Values estimated by a neural network for known or invented materials

Task: estimate the ML-HSE06 on a learned potential's paths result for lanthanum vacancy hopping in monoclinic La2FePdO6 (C2/m, #12) (ion charge: 2, path: the easiest).
Answer: migration energy 2.31 eV

Task: estimate the ML-r²SCAN on a learned potential's paths result for migration of the oxygen interstitial in orthorhombic Ba4TiMoO9 (Imm2, #44) (ion charge: 2, path: the easiest).
Answer: migration energy 0.84 eV

Task: estimate the ML-r²SCAN on a learned potential's paths result for aluminum vacancy hopping in orthorhombic CoAl2 (Fddd, #70) (path: the easiest).
Answer: migration energy 0.50 eV

Q: What does ML-r²SCAN on a learned potential's paths give for phosphorus vacancy hopping in monoclinic Ba3(PO4)2 (P21/c, #14) (ion charge: 2, path: the easiest)?
A: The migration energy is 1.94 eV.

Q: What does ML-HSE06 on a learned potential's paths give for Sc migration by the vacancy mechanism in ScNbO4 (C2/m) (charge: 3, path: the easiest)?
A: The migration energy is 1.80 eV.

Task: estimate the ML-r²SCAN on a learned potential's paths result for yttrium vacancy hopping in cubic YN (Fm-3m, #225) (ion charge: 3, path: the easiest).
Answer: migration energy 3.08 eV

Task: estimate the ML-HSE06 on a learned potential's paths result for O migration by the vacancy mechanism in TiO(NO3)2 (C2/c) (charge: -2, path: the easiest).
Answer: migration energy 0.66 eV

Q: What does ML-r²SCAN+rVV10 on a learned potential's paths give for strontium vacancy hopping in tetragonal Sr5P3F (I4/mcm, #140) (ion charge: 2, path: the easiest)?
A: The migration energy is 0.72 eV.

Task: estimate the ML-r²SCAN on a learned potential's paths result for thallium vacancy hopping in hexagonal Zr3TlC2 (P63/mmc, #194) (path: the easiest).
Answer: migration energy 0.94 eV

Q: What does ML-r²SCAN+U on a learned potential's paths give for oxygen vacancy hopping in orthorhombic Cd4Mn3O10 (Cmce, #64) (ion charge: -2, path: the easiest)?
A: The migration energy is 0.76 eV.

Q: What does ML-HSE06 on a learned potential's paths give for S migration by the interstitial mechanism in Cd7SrS8 (F-43m) (path: the easiest)?
A: The migration energy is 0.61 eV.

Q: What does ML-HSE06 on a learned potential's paths give for Mg migration by the interstitial mechanism in MgSiAs2 (I-42d) (charge: 2, path: the easiest)?
A: The migration energy is 0.29 eV.